Surrogate-model predictions

4H-SiC (P63mc), Se on C's site next to interstitial F
functional: surrogate HSE
remark: shallow levels aren't counted
(+/0) level relative to the valence band maximum: 2.86 eV

monoclinic HfO₂ (P2₁/c), (N_O + Fe_Hf) complex
functional: estimated HSE
remark: shallow levels aren't counted
(3+/2+) level relative to the valence band maximum: 1.39 eV

HfZrO₄ (Pc), (Va_Zr + Be_Zr) complex, compositionally ordered alloy
functional: ML-predicted HSE
remark: shallow levels aren't counted
(2−/3−) level relative to the valence band maximum: 1.99 eV

alpha-quartz SiO2 (P3221), B on Si's site next to Nb on Si's site
functional: estimated HSE
remark: shallow levels aren't counted
(−/2−) level relative to the valence band maximum: 7.07 eV

ZnO, (Fᵢ + Ga_Zn) complex
functional: ML-estimated HSE
remark: shallow levels aren't counted
(+/0) level relative to the valence band maximum: 0.03 eV

h-BN (P63/mmc), Y on B's site next to interstitial Li
functional: estimated HSE
remark: shallow levels aren't counted
(+/0) level relative to the valence band maximum: 4.1 eV

AlN, (Va_N + Va_N) complex
functional: surrogate HSE
remark: shallow levels aren't counted
(+/0) level relative to the valence band maximum: 3.74 eV

β-Ga₂O₃, (Niᵢ + Li_Ga) complex
functional: ML-HSE
remark: shallow levels aren't counted
acceptor ionization energy (0/−): 3.65 eV